Estimates from a network trained on simulations for possibly hypothetical materials

TiAl3(001) (I4/mmm) contact to HfO2(001) (P4_2/nmc) by ML-r2SCAN+rVV10 with HSE06 band edges (remark: this method failed a lab check) => Φ_Bn 1.39 eV